Estimates for ideal, clean interfaces

[ML-predicted r²SCAN+rVV10] tetragonal Mo2N (001)/hexagonal NbAu2 (11-20) stack: ideal work of separation = 3.49 J m-2
[ML-predicted r²SCAN+rVV10] Pnnm InS(101) on Pnma LaYO3(110): ideal work of separation = 1.37 J m-2
[ML-predicted r²SCAN+rVV10] Fm-3m Pd(100) on F-43m ScNiSb(110) (remark: this method failed a lab check: work of separation): ideal work of separation = 3.38 J m-2
[ML-predicted r²SCAN+rVV10] Fm-3m NiSi2(110) on Fm-3m PtSn2(110): ideal work of separation = 1.4 J m-2
[ML-predicted r²SCAN+rVV10] fluorite-type PtIn2 (111)/hexagonal ZnS (0001)A stack (remark: this method failed a lab check: work of separation): ideal work of separation = 0.9 J m-2
[ML-predicted r²SCAN+rVV10] body-centered cubic Ta (111)/cubic PbF2 (111) stack (remark: this method failed a lab check: work of separation): ideal work of separation = 1.71 J m-2
[ML-predicted r²SCAN+rVV10] t-ZrO2 (100)/orthorhombic CdP2 (100) stack: ideal work of separation = 0.92 J m-2
[ML-predicted r²SCAN+rVV10] orthorhombic Sr2Ge (001)/monoclinic BiVO4 (110) stack: ideal work of separation = 1.56 J m-2
[ML-predicted r²SCAN+rVV10] ζ-Fe2N-type W2C (101)/β-Zr2N2S (0001) stack (remark: this method failed a lab check: work of separation): ideal work of separation = 3.17 J m-2
[ML-predicted r²SCAN+rVV10] inverse perovskite Ti3AlN (110)/orthorhombic Ru2Si (100) stack: ideal work of separation = 6.3 J m-2
[ML-predicted r²SCAN+rVV10] orthorhombic Ru5Si3 (010)/cubic LaRh2 (100) stack: ideal work of separation = 3.86 J m-2
[ML-predicted r²SCAN+rVV10] cubic PtAl (100)/orthorhombic Hf3AlN (021) stack: ideal work of separation = 3.54 J m-2
[ML-predicted r²SCAN+rVV10] B2 SmRh (100)/orthorhombic CoB (210) stack: ideal work of separation = 3.96 J m-2
[ML-predicted r²SCAN+rVV10] hexagonal Re (10-10)/L12 ThRh3 (100) stack: ideal work of separation = 5.14 J m-2
[ML-predicted r²SCAN+rVV10] cubic CoSi2 (110)/hexagonal Ti (10-11) stack: ideal work of separation = 4.67 J m-2
[ML-predicted r²SCAN+rVV10] P-31c Ti6O(0001) on Pm-3m NbO(100): ideal work of separation = 4.24 J m-2
[ML-predicted r²SCAN+rVV10] 3C-Ag (111)/orthorhombic RuP2 (010) stack (remark: this method failed a lab check: work of separation): ideal work of separation = 1.88 J m-2
[ML-predicted r²SCAN+rVV10] I4/mcm SrS2(112) on I-42m Cu2HgSiTe4(110): ideal work of separation = 0.83 J m-2
[ML-predicted r²SCAN+rVV10] hexagonal Ta3AlC2 (0001)/ζ-Fe2N-type W2C (010) stack: ideal work of separation = 5.68 J m-2
[ML-predicted r²SCAN+rVV10] Fm-3m PbTe(100) on R-3m NaTmS2(0001): ideal work of separation = 0.39 J m-2
[ML-predicted r²SCAN+rVV10] P4/nmm Ta2Se(001) on I-42m Ag2BaGeS4(001) (remark: this method failed a lab check: work of separation): ideal work of separation = 0.41 J m-2
[ML-predicted r²SCAN+rVV10] rhombohedral RbErS2 (0001)/cubic Si (111) stack: ideal work of separation = 0.42 J m-2
[ML-predicted r²SCAN+rVV10] P21/c BaO2H2(001) on P21/c La2SiO5(100): ideal work of separation = 1.48 J m-2
[ML-predicted r²SCAN+rVV10] cubic TaN (100)/hexagonal NbAu2 (10-11) stack: ideal work of separation = 2.67 J m-2
[ML-predicted r²SCAN+rVV10] hexagonal ZnO (10-10)/tetragonal AgTcO4 (001) stack: ideal work of separation = 0.72 J m-2
[ML-predicted r²SCAN+rVV10] Cmcm SnSe(010) on Fm-3m K2Te(110): ideal work of separation = 0.39 J m-2
[ML-predicted r²SCAN+rVV10] face-centered cubic Ac (111)/hexagonal TiSe (10-10) stack: ideal work of separation = 1.66 J m-2
[ML-predicted r²SCAN+rVV10] Ca(001) on N-ended Ti3AlN(111) (antiperovskite structure) (remark: this method has passed no lab check, and failed one on pairs that react): ideal work of separation = 2.03 J m-2
[ML-predicted r²SCAN+rVV10] Cmcm V2B3(111) on P-3m1 Ag2BaS2(0001) (remark: this method failed a lab check: work of separation): ideal work of separation = 1.42 J m-2
[ML-predicted r²SCAN+rVV10] tetragonal NbPd3 (001)/D03 LaMg3 (100) stack: ideal work of separation = 2.92 J m-2
[ML-predicted r²SCAN+rVV10] Fm-3m PaN(100) on R-3c Fe2O3(10-11) (remark: this method failed a lab check: work of separation): ideal work of separation = 3.36 J m-2
[ML-predicted r²SCAN+rVV10] P6222 TaGe2(0001) on Pmmn Cu3Al(001): ideal work of separation = 3.1 J m-2